Learned estimates of DFT results for possibly hypothetical materials (not simulated directly)

ML-r²SCAN predicts that largely disordered CaSr on amorphous HfO2 with 4.5 O/nm² between them (remark: a learned potential made the glass; this method failed a lab check) has an EWF of 3.31 eV. ML-r²SCAN predicts that Pt3W on amorphous Al2O3 (remark: a learned potential made the glass; this method failed a lab check) has an EWF of 5.01 eV. ML-r²SCAN predicts that a Nb3Ni/Al2O3 gate stack (remark: a learned potential made the glass; this method failed a lab check) has an EWF of 3.93 eV. ML-r²SCAN predicts that a RuSi/HfO2 gate stack (remark: a learned potential made the glass; this method failed a lab check) has an EWF of 4.13 eV. ML-r²SCAN gives a crystalline Ti3Tc/SiO2 gate stack (remark: a learned potential made the glass; this method failed a lab check) an EWF of 3.76 eV. ML-r²SCAN predicts that a Co3Ti/Al2O3 gate stack, interfacial oxygen 4.5 nm⁻² (remark: a learned potential made the glass; this method failed a lab check) has an EWF of 4.64 eV. ML-r²SCAN gives crystalline Zr3ScN4 on amorphous ZrO2 with 7 O/nm² between them (remark: a learned potential made the glass; this method failed a lab check) an EWF of 4.17 eV. ML-r²SCAN gives crystalline WZr on amorphous HfO2 with 2 O/nm² between them (remark: a learned potential made the glass; this method failed a lab check) an EWF of 3.69 eV. ML-r²SCAN predicts that Cr3Hf on amorphous HfO2 (remark: a learned potential made the glass; this method failed a lab check) has an EWF of 3.69 eV. ML-r²SCAN predicts that a largely disordered Al3Ru/ZrO2 gate stack (remark: a learned potential made the glass; this method failed a lab check) has an EWF of 3.61 eV. ML-r²SCAN predicts that La3Sc on amorphous Al2O3 (remark: a learned potential made the glass; this method failed a lab check) has an EWF of 3.42 eV. ML-r²SCAN predicts that a Hf3Ni/HfSiO4 gate stack, interfacial oxygen 7 nm⁻² (remark: a learned potential made the glass; this method failed a lab check) has an EWF of 3.85 eV. ML-r²SCAN gives Al3Cr on amorphous HfSiO4 with 2 O/nm² between them (remark: a learned potential made the glass; this method failed a lab check) an EWF of 3.96 eV. ML-r²SCAN gives a CoCa/SiO2 gate stack (remark: a learned potential made the glass; this method failed a lab check) an EWF of 2.95 eV. ML-r²SCAN predicts that a crystalline MoW/SiO2 gate stack (remark: a learned potential made the glass; this method failed a lab check) has an EWF of 4.21 eV. ML-r²SCAN gives a Ni3Ga/HfSiO4 gate stack, interfacial oxygen 2 nm⁻² (remark: a learned potential made the glass; this method failed a lab check) an EWF of 4.95 eV. ML-r²SCAN gives a HfAl/SiO2 gate stack (remark: a learned potential made the glass; this method failed a lab check) an EWF of 3.94 eV. ML-r²SCAN gives a crystalline MoVN2/HfO2 gate stack (remark: a learned potential made the glass; this method failed a lab check) an EWF of 3.99 eV. ML-r²SCAN predicts that a Cd3Si/Al2O3 gate stack, interfacial oxygen 2 nm⁻² (remark: a learned potential made the glass; this method failed a lab check) has an EWF of 4.41 eV. ML-r²SCAN predicts that a crystalline Mg/Al2O3 gate stack (remark: a learned potential made the glass; this method failed a lab check) has an EWF of 3.36 eV. ML-r²SCAN predicts that crystalline PtZn on amorphous SiO2 (remark: a learned potential made the glass; this method failed a lab check) has an EWF of 4.52 eV. ML-r²SCAN gives a HfY/SiO2 gate stack (remark: a learned potential made the glass; this method failed a lab check) an EWF of 3.21 eV. ML-r²SCAN predicts that a crystalline Ta3AlN4/ZrO2 gate stack, interfacial oxygen 2 nm⁻² (remark: a learned potential made the glass; this method failed a lab check) has an EWF of 4.02 eV. ML-r²SCAN gives a Ta3Sr/ZrO2 gate stack (remark: a learned potential made the glass; this method failed a lab check) an EWF of 3.54 eV.